{"compound": "tetragonal YNbO4", "space_group": "I4_1/a", "system": "Mo at the Nb position, optimal growth conditions for forming the defect", "method": "ML-r2SCAN with HSE06 band edges", "remark": "further charges may be stable", "E_form (EF at midgap) [eV]": -1.04}
{"compound": "tetragonal MgAl2SiN4", "space_group": "I-42m", "system": "antisite Al on the Si sublattice, optimal growth conditions for forming the defect", "method": "ML-r2SCAN with HSE06 band edges", "remark": "further charges may be stable", "E_form (EF at midgap) [eV]": 0.96}
{"compound": "monoclinic Na2CuAsS4", "space_group": "C2", "system": "interstitial H, optimal growth conditions for forming the defect", "method": "ML-r2SCAN+rVV10 with HSE06 band edges", "remark": "further charges may be stable", "E_form (EF at midgap) [eV]": 1.40}
{"compound": "tetragonal Cd2OTe", "space_group": "I-42d", "system": "interstitial H", "method": "an ML model of the study of a defect (r2SCAN, against HSE06's band edges)", "remark": "further charges may be stable", "ΔHf of the defect at EF = E_VBM + Eg/2 in its most favorable growth limit [eV]": -0.01}
{"compound": "LuVO4", "space_group": "I41/amd", "system": "Br on O's site, in the growth that favours it most", "method": "ML-r2SCAN with HSE06 band edges", "remark": "further charges may be stable", "E_form (EF at midgap) [eV]": 1.45}
{"compound": "orthorhombic HgZnS2", "space_group": "Pna2_1", "system": "Zn monovacancy, optimal growth conditions for forming the defect", "method": "ML-r2SCAN with HSE06 band edges", "remark": "further charges may be stable", "E_form (EF at midgap) [eV]": 1.56}
{"compound": "stannite-type Cu2ZnSiSe4", "system": "Zn monovacancy, optimal growth conditions for forming the defect", "method": "ML-r2SCAN with HSE06 band edges", "remark": "further charges may be stable", "E_form (EF at midgap) [eV]": 0.45}
{"compound": "monoclinic ScY7N8", "space_group": "Cm", "system": "antisite Sc on the Y sublattice, optimal growth conditions for forming the defect", "method": "ML-r2SCAN with HSE06 band edges", "remark": "further charges may be stable", "E_form (EF at midgap) [eV]": 0.20}
{"compound": "monoclinic PdS2", "space_group": "C2/c", "system": "interstitial H", "method": "an ML model of the study of a defect (r2SCAN+rVV10, against HSE06's band edges)", "remark": "further charges may be stable", "ΔHf of the defect at EF = E_VBM + Eg/2 in its most favorable growth limit [eV]": 1.12}
{"compound": "NaNdS2", "space_group": "R-3m", "system": "Al on S's site", "method": "an ML model of the study of a defect (r2SCAN+rVV10, against HSE06's band edges, with one trapped carrier's self-interaction removed)", "remark": "further charges may be stable", "ΔHf of the defect at EF = E_VBM + Eg/2 in its most favorable growth limit [eV]": 2.31}
{"compound": "Ag4P2S7", "space_group": "C2/c", "system": "O on S's site, in the growth that favours it most", "method": "ML-r2SCAN with HSE06 band edges", "remark": "further charges may be stable", "E_form (EF at midgap) [eV]": 0.30}
{"compound": "monoclinic BiO2", "space_group": "C2/m", "system": "C at the O position, optimal growth conditions for forming the defect", "method": "ML-r2SCAN+rVV10 with HSE06 band edges", "remark": "further charges may be stable", "E_form (EF at midgap) [eV]": 6.60}